Machine-learning estimates, not calculations

Hf0.5Zr0.5O2 in hafnia's polar orthorhombic form, with Hf and Zr in alternate (001) planes, Ga occupying one Hf site immediately neighbouring the Ti-on-Zr substitution by ML-estimated HSE06 => complex binding energy with E_F at mid-gap 0.2 eV